# Predictions of a model fitted to DFT

| crystal | symmetry | case | functional | remark | result |
|---|---|---|---|---|---|
| TiCr2Al4 | Pnna | - | ML-DFT-r2SCAN | - | formation energy from the elements -0.22 eV per atom |
| Ti-Re-Ni-Ga compound Ti2ReNi2Ga | P-3m1 | - | ML-DFT-PBEsol | - | G 74 GPa |
| Ru | P6_3/mmc | platinum dissolved at low concentration | ML-DFT-r2SCAN | - | solution energy relative to the elemental solute 0.10 eV |
| Sc-Rh compound ScRh3 | Pmmn | - | ML-DFT-HSE06 | - | estimated bandgap 0.00 eV |
| tantalum in tungsten at 400 K | - | - | ML-DFT-r2SCAN | - | GB segregation free energy -0.27 eV |
| Cs2B3Sb3C8 | R3m | - | ML-DFT-r2SCAN | - | estimated bandgap 0.80 eV |
| Lu2SnS4 | P41212 | (001) surface | ML-DFT-r2SCAN | - | surface formation energy 0.44 J/m2 |
| Sr4Zr4O11 (strontium zirconium oxide) | P1 | at 300 K | ML-DFT-r2SCAN | - | kL (no isotope scattering) 2.18 W/mK |
| Ba8Rh3RuO16 (barium rhodium ruthenium oxide) | I-4 | neutral oxygen-site vacancy, O-rich | ML-DFT-r2SCAN | - | defect formation energy 2.65 eV |
| Y-Mg-Fe-Ga compound Y2MgFe4Ga3 | P-4m2 | - | ML-DFT-r2SCAN | - | estimated bandgap 0.00 eV |
| Hf-Zr-In-Ru compound HfZr7In21Ru3 | P-3m1 | indium–zirconium anti-site defect pair, charge: 0 | ML-DFT-r2SCAN | - | total energy change on exchanging the positions of two nearby atoms 1.19 eV |
| Hf(0001)/OsO2(101) | - | - | ML-r2SCAN+rVV10 | this method failed a lab check | ideal work of separation 5.74 J/m2 |
| I-42m Cu2CdSiTe4(001) on Fd-3m ZnGa2O4(100) | - | - | ML-r2SCAN+rVV10 with HSE06 band edges | - | ΔEv (film relative to the substrate) 3.40 eV |
| glassy cobalt-iron-boron (66 at.% Co, 25 at.% Fe and 9 at.% B) | - | - | ML-DFT-r2SCAN | a learned potential made the glass | formation energy 0.06 eV per atom |
| amorphous P73Pb27 oxide | - | - | ML-r2SCAN+rVV10 | a learned potential made the glass | formation energy -2.14 eV per atom |
| Li2SnF6 | P-31m | - | ML-PBE0 | - | electronic part of the relative permittivity (εel) 2.05 |